barium monoaluminate (BaAl2O4) (space group P63), N_{O}, in the growth that favours it most; ML-r²SCAN with HSE06 band edges (remark: further charges may be stable); formation energy with Fermi level in mid gap: 2.06 eV
BaGaBO3F2 (space group P63/m), Br_{O}, in the growth that favours it most; ML-r²SCAN with HSE06 band edges (remark: further charges may be stable); formation energy with Fermi level in mid gap: 2.79 eV
ordered Mg0.75Cd0.25Se (space group I-42m), Li_{Mg}; an ML model of the study of a defect (r²SCAN+rVV10, against HSE06's band edges, with one trapped carrier's self-interaction removed) (remark: further charges may be stable); defect's formation energy in mid-gap, under the growth that favours it: 0.33 eV
PbRuTeO6 (space group P312), Bi on Ru's site; an ML model of the study of a defect (r²SCAN, against HSE06's band edges, with one trapped carrier's self-interaction removed) (remark: further charges may be stable); defect's formation energy in mid-gap, under the growth that favours it: 1.72 eV
TmMg6Po3Bi3Sb2 (space group P-31c), V_{Bi}, in the growth that favours it most; ML-r²SCAN with HSE06 band edges (remark: further charges may be stable); formation energy with Fermi level in mid gap: 1.62 eV
tetragonal chalcocite (cuprous sulfide), H_{i}, in the growth that favours it most; ML-r²SCAN with HSE06 band edges (remark: further charges may be stable); formation energy with Fermi level in mid gap: 1.78 eV
SnZr2O6 (space group P21/c), C_{O}; an ML model of the study of a defect (r²SCAN, against HSE06's band edges) (remark: further charges may be stable); defect's formation energy in mid-gap, under the growth that favours it: 4.15 eV
ordered Mg0.2Cd0.8S (space group I-4), N_{S}, in the growth that favours it most; ML-r²SCAN+rVV10 with HSE06 band edges (remark: further charges may be stable); formation energy with Fermi level in mid gap: 2.80 eV
silver copper sulfide (AgCuS) (space group Pnma), Sc_{Ag}, in the growth that favours it most; ML-r²SCAN with HSE06 band edges (remark: further charges may be stable); formation energy with Fermi level in mid gap: 2.98 eV
BaMg2As2 (space group P-3m1), K on Ba's site, in the growth that favours it most; ML-r²SCAN+rVV10 with HSE06 band edges (remark: further charges may be stable); formation energy with Fermi level in mid gap: -0.14 eV
zinc(II) oxide (ZnO) (space group F-43m), O_{i}, in the growth that favours it most; ML-r²SCAN with HSE06 band edges (remark: further charges may be stable); formation energy with Fermi level in mid gap: 3.09 eV
YBiO2Br2 (space group P4mm), Bi on Br's site, in the growth that favours it most; ML-r²SCAN with HSE06 band edges (remark: further charges may be stable); formation energy with Fermi level in mid gap: 1.59 eV
Pb4TiO6 (space group Cc, #9), Sm-for-Pb substitution; an ML model of the study of a defect (r²SCAN, against HSE06's band edges, with one trapped carrier's self-interaction removed) (remark: further charges may be stable); defect's formation energy in mid-gap, under the growth that favours it: 0.49 eV
NbSe2Cl2 (space group P-1), W on Nb's site; an ML model of the study of a defect (r²SCAN+rVV10, against HSE06's band edges) (remark: further charges may be stable); defect's formation energy in mid-gap, under the growth that favours it: 1.08 eV
Bi4Zn3Gd2Ba3S15 (space group I4/mcm), Gd_{Ba}, in the growth that favours it most; ML-r²SCAN with HSE06 band edges (remark: further charges may be stable); formation energy with Fermi level in mid gap: 0.37 eV
stannite-type SnHgCu2S4, Gd_{Hg}, in the growth that favours it most; ML-r²SCAN with HSE06 band edges (remark: further charges may be stable); formation energy with Fermi level in mid gap: 0.91 eV
Ga7AlAs8 (space group F-43m), Mo on As's site; an ML model of the study of a defect (r²SCAN, against HSE06's band edges) (remark: further charges may be stable); defect's formation energy in mid-gap, under the growth that favours it: 2.97 eV
Ca3Si8P14 (space group P21/c), H_{i}, in the growth that favours it most; ML-r²SCAN with HSE06 band edges (remark: further charges may be stable); formation energy with Fermi level in mid gap: 1.10 eV
CaB2O4 (space group Pccn), N on O's site; an ML model of the study of a defect (r²SCAN, against HSE06's band edges) (remark: further charges may be stable); defect's formation energy in mid-gap, under the growth that favours it: 1.69 eV
β-beryllia, S_{O}, in the growth that favours it most; ML-r²SCAN with HSE06 band edges (remark: further charges may be stable); formation energy with Fermi level in mid gap: 3.20 eV
K2Li2SeS (space group P4mm), Li on Se's site, in the growth that favours it most; ML-r²SCAN with HSE06 band edges (remark: further charges may be stable); formation energy with Fermi level in mid gap: 0.75 eV
ordered Cd0.25Zn0.75Se (space group P-43m), Na_{Cd}, in the growth that favours it most; ML-r²SCAN with HSE06 band edges (remark: further charges may be stable); formation energy with Fermi level in mid gap: 0.57 eV
Ga4Al2Na3Sb7 (space group Cc), Ga_{Al}, in the growth that favours it most; ML-r²SCAN+rVV10 with HSE06 band edges (remark: further charges may be stable); formation energy with Fermi level in mid gap: -0.04 eV
aluminum nitride (AlN) (space group F-43m), Mg_{Al}, in the growth that favours it most; ML-r²SCAN with HSE06 band edges (remark: further charges may be stable); formation energy with Fermi level in mid gap: 1.31 eV
ordered Sn0.125Ge0.875Te (space group R3m), H_{i}; an ML model of the study of a defect (r²SCAN+rVV10, against HSE06's band edges) (remark: further charges may be stable); defect's formation energy in mid-gap, under the growth that favours it: 1.55 eV
diboron trisulfide (B2S3) (space group Cmc21), B_{i}, in the growth that favours it most; ML-r²SCAN with HSE06 band edges (remark: further charges may be stable); formation energy with Fermi level in mid gap: 4.09 eV
InCdAsS (space group R3m), O_{S}, in the growth that favours it most; ML-r²SCAN+rVV10 with HSE06 band edges (remark: further charges may be stable); formation energy with Fermi level in mid gap: 0.83 eV
Co5Ta4As5 (space group I-4), Mo_{As}, in the growth that favours it most; ML-r²SCAN with HSE06 band edges (remark: further charges may be stable); formation energy with Fermi level in mid gap: 2.48 eV
SbO5As (space group P212121), Si_{Sb}, in the growth that favours it most; ML-r²SCAN with HSE06 band edges (remark: further charges may be stable); formation energy with Fermi level in mid gap: 2.40 eV
RbOH·H2O (space group Cmc21), H_{i}, in the growth that favours it most; ML-r²SCAN with HSE06 band edges (remark: further charges may be stable); formation energy with Fermi level in mid gap: 0.65 eV
Sn2UNa3S6 (space group C2/m), Ga_{S}; an ML model of the study of a defect (r²SCAN+rVV10, against HSE06's band edges, with one trapped carrier's self-interaction removed) (remark: further charges may be stable); defect's formation energy in mid-gap, under the growth that favours it: 2.39 eV
germanium(IV) sulfide (GeS2) (space group I-42d), Li_{i}; an ML model of the study of a defect (r²SCAN, against HSE06's band edges) (remark: further charges may be stable); defect's formation energy in mid-gap, under the growth that favours it: 0.45 eV